Estimates, from a fitted model

Columns: ML-estimated formation enthalpy [eV/atom]; ML-estimated Debye characteristic temperature [kelvin]; ML-estimated highest optical phonon frequency [meV]; ML-estimated bulk modulus [GPa]
Br1 Cl4 N1: 0.10 140 137 8.0
BaGaN2Na: -0.61 350 73.6 79
K6SiPt2F18: -2.67 240 85.1 26.2
Mg2 Sb1 [#70]: -0.38 270 31.3 39.6
LiAg2IO3: -0.75 200 80.4 51
Ba3 Sb2: -1.19 160 16.3 29.4
Hf1 Ir1: -0.98 230 16.8 213
Si2Pb: 0.21 260 56.6 65